## PtCoO2–InGaP2(001) interface
ML-r²SCAN with HSE06 band edges results
remark: this method failed a lab check
Schottky barrier height for electrons: 0.76 eV

## PtI4 bilayer
ML-r²SCAN+rVV10 results
remark: this method failed a lab check
work of separation: 0.267 J m-2

## Ge2As2O7 in No. 15
ML-r²SCAN+U results
remark: without LO-TO splitting
ω_max(Γ): 964 cm^-1

## Bi2Te2S in No. 166, point defect Te_i
ML-r²SCAN+rVV10 with HSE06 band edges results
remark: further charges may be stable
(+/0) CTL above the VBM: 0.47 eV

## CrSi2O5 in No. 62
ML-r2SCAN results
electron effective mass m*: 4.9 m_e

## In0.5Ga0.5P/In0.0625Al0.3125Ga0.625P on GaAs(001)
ML-HSE06 with spin–orbit coupling results
remark: this method failed a lab check
VBO (first layer − the second layer): 0.01 eV

## monolayer SnSe on WSi2(110)
ML-r²SCAN+rVV10 results
unrelaxed separation energy per unit area: 1.54 J m-2

## NdNpI3O12 in No. 14
ML-r2SCAN results
total (electronic + ionic) dielectric constant: 11.3

## β-Al1.25In0.25Ga0.5O3/β-Al1.25In0.5Ga0.25O3 on a (001) β-Al0.75In0.25GaO3 substrate
an ML model of a dielectric-dependent hybrid with spin–orbit coupling results
remark: this method failed a lab check
CBO (second layer − the first layer): -0.22 eV

## NaSmTe2 in R-3m, Na on Te's site
ML-HSE06 results
remark: further charges may be stable; 4f levels left out
(+/0) CTL above the VBM: 1.64 eV

## Na2NbO3(101) surface in No. 71
ML-r2SCAN results
surface energy per unit area: 0.67 J m-2

## KBH4 in P42/nmc, Ge on B's site
ML-r²SCAN with HSE06 band edges results
remark: further charges may be stable
(+/0) CTL above the VBM: 5.11 eV

## Al(001) on TaN-ended Ta2N(11−21) (ε-Fe2N structure)
ML-r²SCAN+rVV10 results
remark: this method failed a lab check
work of separation: 3.13 J m-2

## β-In0.25Ga1.75O3/β-AlScO3 on β-AlGaO3(010)
an ML model of a dielectric-dependent hybrid with spin–orbit coupling results
remark: this method failed a lab check
CBO (second layer − the first layer): 2.23 eV

## amorphous Ca91Al5Mg4 oxide
ML-r²SCAN with HSE06's shift results
remark: a learned potential made the glass; this method failed a lab check
predicted Tauc optical gap: 4.40 eV

## DyLiTe2 in No. 137
ML-r2SCAN results
bulk modulus B: 38.7 GPa

## C15H7F3In2OSe in No. 2
ML-r²SCAN+rVV10 results
electron effective mass m*: 3.8 m_e

## melt-quenched amorphous hafnium zirconium magnesium silicon oxynitride (Zr/(Hf+Zr+Mg+Si) = 0.2, Mg/(Hf+Zr+Mg+Si) = 0.16, Si/(Hf+Zr+Mg+Si) = 0.05, N/(N+O) = 0.11)
ML-r2SCAN results
remark: a learned potential made the glass
static relative permittivity: 19.5

## Mg6GaO8 in No. 225, Ga–Mg antisite pair, charge: 0
ML-r2SCAN results
close anti-site pair energy: 0.98 eV

## Zr2TiAg6O9 in No. 2
ML-r²SCAN+U results
bulk modulus B: 110 GPa

## BaTiO3/BaSn0.5Ge0.5O3 on La0.5Y0.5ScO3(001)
an ML model of a dielectric-dependent hybrid with spin–orbit coupling results
remark: this method failed a lab check
CBO (second layer − the first layer): -1.48 eV

## Ti42CrCo14Sb7N in No. 160
ML-r2SCAN results
plasma energy ħω_p: 1.24 eV

## Ca4CrGa7Cu6Ni2 in No. 160
ML-r2SCAN results
rigidity modulus: 37.9 GPa

## ZnSi4Sb6Rh2S21 in No. 11, carriers: electrons
ML-HSE06 with spin-orbit coupling where it matters, over all directions results
electron effective mass m*: 0.95 m_e